Estimates, from a fitted model

For each compound: ML-estimated fundamental band gap [eV]; ML-estimated bulk modulus B [gigapascals]; ML-estimated energy of formation [eV/atom]; ML-estimated characteristic Debye temperature [K]; ML-estimated mean atomic volume [Å³]
Rb$_{1.48}$Sr$_{0.92}$Ti$_{7.08}$O$_{16}$ 3.18 131 -3.23 518 12.52
Bi$_3$S$_{10}$Sb$_4$ 1.35 33.3 -0.30 199 24.6
Cmce Sr1.7Ca0.3GeN2 1.43 75 -0.83 360 18.45
Pbca Sr$_{0.24}$Ba$_{3.76}$AlN$_3$O 1.72 61 -1.42 233 21.0
AgGa$_{0.97}$Al$_{0.03}$O$_2$ 2.56 167 -1.49 373 12.19
AgSn$_2$As$_3$O$_{12}$ 3.30 99 -1.51 392 13.96
K$_3$EuGe$_3$H$_2$Se$_{10}$ 1.79 18.5 -0.83 158 27.1
Ga2SnGeSe6 1.74 31.5 -0.53 197 26.3
PInS$_2$ 1.81 29.9 -0.52 213 22.8
Sm$_2$ZnS$_4$ 2.69 66 -1.94 276 23.5
Sr4Bi6O13 2.77 45.7 -1.96 234 17.58
Cs$_3$Bi$_{1.1}$Sb$_{0.9}$Br$_9$ 2.39 13.9 -1.32 126 38.5
Li$_2$Zn$_{0.85}$P$_{0.15}$I$_4$ 3.14 14.1 -1.04 135 33.6
Mg$_2$SiGeP$_4$ 2.12 76 -0.48 417 21.3
MnW$_2$(SN)$_2$ 1.37 106 -0.66 309 14.09
In$_2$Ti$_2$O$_7$ 3.50 207 -2.65 530 11.31
Y0.81In0.19N 2.02 164 -1.57 533 14.15
ZnH$_2$S$_{10}$ 2.77 12.3 -0.15 217 21.9
In$_3$As$_{2.05}$P$_{0.95}$ 0.65 61 -0.33 258 27.1
Rb$_2$Li$_3$SbSe$_4$ 2.06 20.0 -1.13 187 27.0
SrLa$_2$Se$_2$F$_4$ 3.06 79 -3.59 313 19.33
CoEuO$_3$ 1.28 177 -2.42 441 10.76
Bi0.75La0.25BaNiO4 1.76 105 -2.01 329 14.23
rubidium triiodide (Pnma) 1.75 6.4 -0.87 92.8 45.2
Te$_2$PbO$_6$ 2.81 83 -1.21 290 13.86
Na$_2$Ba$_3$C$_3$O$_9$F$_2$ 6.02 54 -2.60 336 14.52
Rb$_3$MoO$_4$F 4.60 27.1 -2.33 209 20.2
Mn$_2$Cu$_2$GeSe$_5$ 1.61 59 -0.51 230 22.3
R3m Bi4Sr9S15 1.62 47.7 -1.65 248 26.6
Zn$_{0.92}$Cu$_{0.08}$O 2.98 140 -1.72 414 11.81
Zn2In2Se5 1.98 45.3 -0.69 208 25.5
CeSnMnTe$_2$ 0.62 39.7 -0.91 181 28.6